Pb2(BO3)Br (space group P321), bromine vacancy defect by ML-DD-RSH-CAM (remark: further charges may be stable) → charge-state transition level (+1/0) referenced to the VBM 4.32 eV
RbAlMo2O8 (space group C2/m) by ML-HSE06 → ε_inf 2.80